compound; method; density [g/cm³]
amorphous Sb84Sr11Mg5 oxide; an ML model of a learned potential; 4.41
amorphous Si55Mg45 oxide; an ML model of a learned potential; 2.55
non-crystalline La0.67Si0.3Sc0.03Ox; an ML model of a learned potential; 5.27
non-crystalline Ge–Si–S (17 at.% Ge, 36 at.% Si and 47 at.% S); an ML model of a learned potential; 2.34